Machine-learning estimates, not calculations

ML-estimated HSE06 run on alpha-Al2O3 (R-3c), Na substituting for Al paired with an extra, interstitial Li atom finished: binding energy (attraction positive) for Na_Al(0) + Li_i(+1) → Na_Al–Li_i(+1) = 0.62 eV
surrogate HSE06 run on m-hafnium oxide, defect pair of a Sr-on-Hf substitution and a vanadium interstitial (remark: shallow levels aren't counted) finished: ε(2-/3-) − Ev = 5.36 eV
ML-HSE06 run on rutile GeO2, 1NN complex of Mn on the Ge sublattice with the C_O substitutional defect finished: charge-conserving binding energy for C_O(+4) + Mn_Ge(+1) → C_O–Mn_Ge(+5) = 1.42 eV
ML-predicted HSE06 run on zinc-blende InP, B_In-Si_In pair finished: binding energy (Fermi level at the valence band's top) = -0.09 eV
estimated HSE06 run on monoclinic ZrO2 (P21/c), substitutional Ti on the Zr site directly beside a single Cu atom replacing Zr finished: binding energy (positive if they attract) (Cu_Zr(+1) + Ti_Zr(0) → Cu_Zr–Ti_Zr(+1)) = 0.32 eV
surrogate HSE06 run on bulk 2H-WS2, Ti on W's site next to interstitial Li finished: binding energy (positive if they attract) (Fermi level at the valence band's top) = 0.42 eV
surrogate HSE06 run on zinc-blende GaSb (F-43m), Ti at a Ga site beside Ag at a Ga site finished: stabilization energy of the pair in Ag_Ga(-1) + Ti_Ga(+1) → Ag_Ga–Ti_Ga(0) = 0.29 eV
ML-predicted HSE06 run on β-Ga2O3, single Mo atom replacing Ga with one S atom in place of a host O atom as its nearest neighbour finished: charge-conserving binding energy for Mo_Ga(+1) + S_O(0) → Mo_Ga–S_O(+1) = -0.03 eV
surrogate HSE06 run on diamond cubic Si (Fd-3m), Sb_Si-Mn_i pair (remark: shallow levels aren't counted) finished: E(+2/+1) − E_VBM = 0.66 eV
ML-predicted HSE06 run on garnet Y₃Al₅O₁₂, vanadium diffusing interstitially, q=+5 finished: migration barrier = 1.36 eV
surrogate HSE06 run on cubic CeO2, complex of boron substituting for cerium and a scandium atom occupying a cerium site (remark: shallow levels aren't counted) finished: transition level below conduction band (+2/+1) = 2.71 eV
ML-HSE06 run on MgO (Fm-3m), Na_Mg–V_Mg complex carrying total charge -3, rock-salt finished: migration energy = 2 eV
estimated HSE06 run on rutile TiO2 (P42/mnm), nearest-neighbor pair of a F interstitial and P on the O site (remark: shallow levels aren't counted) finished: transition level for 0/-2 relative to the VBM = 2.28 eV
surrogate HSE06 run on diamond, N_i defect directly beside the N-on-C substitution finished: complex binding energy with E_F at mid-gap = 3.45 eV
ML-estimated HSE06 run on CaF2 (Fm-3m), P substituting for Ca paired with Li at an interstitial site at nearest-neighbour distance finished: neutral complex dissociation energy = 4.18 eV
ML-predicted HSE06 run on zinc-blende GaAs, Zn_Ga-Fe_i complex finished: association energy for Zn_Ga(-1) + Fe_i(0) → Zn_Ga–Fe_i(-1) = 0.12 eV
ML-HSE06 run on 4H-SiC, 1NN complex of substitutional As on the Si site with a single Cl atom replacing Si (remark: shallow levels aren't counted) finished: energy of the +2/+1 transition above the valence band top = 1.76 eV
ML-estimated r2SCAN run on GaN (P63mc), Ag migration by the interstitial mechanism, wurtzite, charge +1 finished: diffusion barrier = 0.65 eV
ML-estimated HSE06 run on HfZrO4 (Pc), La_Hf-V_Hf pair, an ordered alloy finished: binding energy of the pair in charge state +1 = 1.4 eV
estimated r2SCAN run on Ti (P63/mmc), B substituting Ti and migrating via a Ti vacancy, hcp finished: migration barrier = 1.11 eV
ML-HSE06 run on zinc-blende ZnSe, single Hf atom replacing Zn in the first coordination shell of substitutional Y on the Zn site finished: binding energy (positive if they attract) (between neutral defects) = 0.2 eV
ML-predicted HSE06 run on c-BN, Cd on B's site next to Ga on B's site finished: pair binding energy at total charge -1 = -0.35 eV
estimated HSE06 run on rutile SnO2, substitutional C on the O sublattice paired with a F atom occupying an O site finished: binding energy (positive if they attract) (Fermi level at the valence band's top) = -1.66 eV
ML-estimated HSE06 run on zinc-blende ZnS, first-neighbour pair formed by the Co_i defect and the Zr_Zn substitutional defect finished: binding energy (positive if they attract) (Zr_Zn(0) + Co_i(-1) → Zr_Zn–Co_i(-1)) = 0.66 eV